Estimates, from a fitted model

Columns: ML-estimated thermal conductivity [W/(m K)]; ML-estimated atomic volume [Å³]
Ag5 Rb1 Te3 = 0.193 26.7
Au2 Br1 O4 Yb1 = 2.80 15.64
Ga1 Mn2 Zr1 = 11.2 15.89
Mg2Ge0.75Si0.25 = 3.90 21.6
Ni1 O14 Sb4 W1 = 7.2 11.43
Zn0.36Mg0.64Se = 3.76 24.6
LiAl0.33Lu0.67F4 = 2.91 11.34
TiRuSb = 11.7 18.84
Sb1 Si1 Y1 = 15.9 23.2
Zr0.84Ti0.28Ir0.98Sb0.9 (F-43m) = 6.4 20.0
Cu3VS3.93Se0.07 = 4.17 19.51
KCdIn2Sb3 = 1.01 32.3
Bi3 Cr2 Pr1 S9 = 0.66 21.7
Pt1 Se6 Zr2 = 5.0 23.3
Nb1 Ni1 Sn1 = 6.7 17.20
Ag1 Ba1 F1 Se1 = 1.24 22.2